A fitted model's guesses for possibly hypothetical materials.

At the ML-r²SCAN+rVV10 level, the (101) surface of SrSe3 in P-421m (from the bulk band edges) shows an ionization potential (IP) of 5.10 eV. At the ML-r2SCAN meta-GGA level, the (110) surface of LiEuSbS4 in Ama2 (from the bulk band edges) shows an ionization potential (IP) of 4.70 eV. According to ML-r2SCAN meta-GGA, Ca₂ZrSnN₄ (31-1) in P2/m (from the bulk band edges) has an ionization potential (IP) of 3.77 eV. According to ML-HSE06 hybrid DFT, CaLaCuMnO₆ (010) in Pc (from the bulk band edges) has an ionization potential (IP) of 6.65 eV. At the ML-HSE06 hybrid DFT level, LuMo(PO₄)₃ (11-20) in R3c (from the bulk band edges) shows an ionization potential (IP) of 10.52 eV. According to ML-r2SCAN meta-GGA, Bi₂Cu₂O₅ (100) in Iba2 (from the bulk band edges) has an ionization potential (IP) of 5.04 eV. According to ML-HSE06 hybrid DFT, wittichenite BiCu₃S₃ (010) (from the bulk band edges) has an ionization potential (IP) of 5.82 eV. At the ML-HSE06 hybrid DFT level, the (110) surface of Sc6Te2S4O3 in Ima2 (from the bulk band edges) shows an ionization potential (IP) of 5.30 eV. According to ML-HSE06 hybrid DFT, C₁₆H₁₄INS (011) in P-1 (from the bulk band edges) has an ionization potential (IP) of 5.59 eV. At the ML-HSE06 hybrid DFT level, Sb₄O₃(VO₄)₂ (10-2) in P-1 (from the bulk band edges) shows an ionization potential (IP) of 6.81 eV. According to ML-HSE06 hybrid DFT, the (100) surface of potassium tetraoxorhenate(VII) (KReO₄) in P2₁/c (from the bulk band edges) has an ionization potential (IP) of 8.12 eV. According to ML-r²SCAN+rVV10, Ba₃BAsS₇ (001) in Pnma (from the bulk band edges) has an ionization potential (IP) of 5.77 eV.